formula & symmetry & method & largest gap in the vibrational density of states (VDOS) [cm-1] \\
\hline
orthorhombic NiCrSe2 & No. 25 & ML-r²SCAN+rVV10 & 16 \\
AgYZrS4 & Imma & ML-DFT (r2SCAN) & 1 \\
Al3NiH4 & Cmcm & ML-DFT (r2SCAN) & 914 \\
rhombohedral Ag3As3MnS8 & No. 166 & ML-r²SCAN+rVV10 & 3 \\
CaSbF7 & P21/m & ML-DFT (r2SCAN) & 74 \\
Ba2Cu(AsO4)2 & C2/m & ML-DFT (r2SCAN) & 199 \\
cubic Ba2Cu6GeRu7O24 & No. 204 & ML-DFT (r2SCAN) & 28 \\
monoclinic Ba3BeSb2O9 & No. 15 & ML-r²SCAN+U & 39 \\
Ca3MgSn9Te4S12 & Pnnm & ML-r²SCAN+rVV10 & 10 \\
tetragonal BaCuTaO4 & No. 91 & ML-r²SCAN+U & 66 \\
monoclinic RhFe2S4 & No. 12 & ML-DFT (r2SCAN) & 11 \\
hexagonal Mn2Pb5 & No. 194 & ML-DFT (r2SCAN) & 6 \\
tetragonal K3Zn2MnF9 & No. 123 & ML-DFT (r2SCAN) & 12 \\
trigonal MgNd2Si2 & No. 164 & ML-DFT (r2SCAN) & 23 \\
rhombohedral Fe6SbO12 & No. 148 & ML-r²SCAN+U & 20 \\
rhombohedral Mn5Ga2N3 & No. 166 & ML-DFT (r2SCAN) & 83 \\
hexagonal YPGa2 & No. 191 & ML-DFT (r2SCAN) & 21 \\
tetragonal Nb20WO53 & No. 83 & ML-DFT (r2SCAN) & 44 \\
CsLaSe2 & R-3m & ML-r²SCAN+rVV10 & 3 \\
Cr3Ge2N & P4132 & ML-DFT (r2SCAN) & 145 \\
trigonal BiTiSbO6 & No. 149 & ML-DFT (r2SCAN) & 12 \\
trigonal SrAs2P & No. 164 & ML-r²SCAN+rVV10 & 73 \\
MoAlSi & Pnma & ML-DFT (r2SCAN) & 9 \\
cubic Nb4Al3SiRu2Rh6 & No. 195 & ML-DFT (r2SCAN) & 24 \\